A fitted model's guesses for real and hypothetical materials:

When a neutral O vacancy in Ge3Ta2O8 (P-1) (O-rich growth conditions) is calculated with ML-DFT-r2SCAN, the formation enthalpy is 4.8 eV.